Estimates for ideal, clean interfaces

At the ML-estimated r2SCAN+rVV10 level, a NbAu2(10-10)/Ag2GeO3(001) junction (remark: this method failed a lab check: work of separation) shows a W_sep of 3.52 J m⁻².
According to ML-estimated r2SCAN+rVV10, a HfTe3(001)/ScAlO3(100) junction (remark: this method failed a lab check: work of separation) has a W_sep of 0.41 J m⁻².
At the ML-estimated r2SCAN+rVV10 level, P4/mcc TaTe4(100) on Pm-3m TiRe(110) shows a W_sep of 2.3 J m⁻².
According to ML-estimated r2SCAN+rVV10, a fcc Co(111)/NiTe2(0001) junction has a W_sep of 2.06 J m⁻².
At the ML-estimated r2SCAN+rVV10 level, a Cu2CdSnS4(001)/tetragonal ZrO2(001) junction shows a W_sep of 0.38 J m⁻².
According to ML-estimated r2SCAN+rVV10, a Cu(100)/YbHg(110) junction has a W_sep of 2.58 J m⁻².
At the ML-estimated r2SCAN+rVV10 level, a NaYS2(10-14)/GaP(100) junction shows a W_sep of 0.9 J m⁻².
According to ML-estimated r2SCAN+rVV10, P-3m1 Ag2BaS2(0001) on Pnma NdRhO3(001) has a W_sep of 0.96 J m⁻².
According to ML-estimated r2SCAN+rVV10, a TaN(11-20) (P-6m2)/Ag3Sn(100) junction has a W_sep of 2.25 J m⁻².
At the ML-estimated r2SCAN+rVV10 level, a bcc W(110)/ZnF2(110) junction (remark: this method failed a lab check: work of separation) shows a W_sep of 1.08 J m⁻².
At the ML-estimated r2SCAN+rVV10 level, a TiSi2(001) (Fddd)/SnNb2O6(001) junction (remark: this method failed a lab check: work of separation) shows a W_sep of 1.74 J m⁻².
According to ML-estimated r2SCAN+rVV10, P-421c Pd4S(100) on Pnma Ru4Si3(010) has a W_sep of 3.65 J m⁻².